These calculated values have been blurred a little, so none is exact.

The approximate DFT-HSE06 value of the (0 0 1) in-plane migration barrier for Pᵢ diffusion in hexagonal lanthanum oxide (+5 charge state) (remark: The lowest form's or the saddle's largest moves, in the smaller cell and then in HSE06, add up to over 0.8 Å, so HSE06's value is less sure) is 2.4 eV.
The (0 0 1) in-plane migration barrier obtained with approximate DFT-r2SCAN for Ptᵢ diffusion in rhombohedral yttrium oxyfluoride (+2 charge state) (remark: In r2SCAN the search met a form with two or more host atoms on other elements' sites, 2.5 eV under the path's top; The r2SCAN search in 96 sites also met a path whose top is at only about 2.0 eV) is about 2.6 eV.
Property: migration energy along [0 1 0]; system: Agᵢ diffusion in ordered crystalline IGZO (+1 charge state); approximate DFT-HSE06 value: 0.15 eV.
Evaluating the 3D migration barrier for vacancy-mediated Ti diffusion on the Ga sublattice in zinc-blende gallium antimonide (-2 charge state) with approximate DFT-HSE06 gives about 1.61 eV.
Result for Niᵢ diffusion in rock-salt magnesium oxide (+2 charge state, unpaired electrons: 2), approximate DFT-r2SCAN level, 3D migration barrier: about 0.47 eV.
Approximate DFT-HSE06 | Cᵢ diffusion in bixbyite yttrium oxide (-2 charge state) | migration energy along [0 1 0] | 1.86 eV
As for Taᵢ diffusion in zinc-blende gallium phosphide (+2 charge state, unpaired electrons: 3) (remark: If the spin changes on the way, to 1 unpaired electrons, the barrier in r2SCAN could be as low as 1.89 eV; If the spin changes on the way, to 1 unpaired electrons, the barrier in HSE06 could be as low as 2.06 eV), the 3D migration barrier with approximate DFT-HSE06 comes out at 2.33 eV.
With the approximate DFT-r2SCAN functional, the 3D migration barrier for Ruᵢ diffusion in zinc-blende indium phosphide (+1 charge state, unpaired electrons: 3) (remark: The search reached its limit of time before it had tried every likely hop, so a lower path is likelier than usual) works out to about 0.58 eV.
Turning to Sr migration by the vacancy mechanism in TiO2 (I41/amd, anatase, on Ti's site, paired with a vacancy of Ti, charge -6) (remark: The guest and the vacancy have formal charges of one sign, so they may repel, and be kept together only by the definition), the approximate DFT-r2SCAN migration energy along [1 0 0] amounts to about 1.9 eV.
